1. monolayer SnS2 on Hf(0001): ML-r²SCAN+rVV10 unrelaxed work of separation 8.51 J/m²
2. VS₂/ML WS₂: ML-r²SCAN+rVV10 unrelaxed work of separation 0.32 J/m²
3. Nb(100)/ML MoSi₂N₄: ML-r²SCAN+rVV10 unrelaxed work of separation 0.83 J/m²
4. VTe₂/ML SnS: ML-r²SCAN+rVV10 unrelaxed work of separation 0.35 J/m²